Neural-network predictions for real and hypothetical materials

compound & symmetry & method & electron effective mass [m₀] \\
\hline
Li₂Ta₂Ag₂S₇ & C2/m & ML-r²SCAN & 1.15 \\
RaLa₂O₄ & C2/m & ML-r²SCAN+rVV10 & 0.67 \\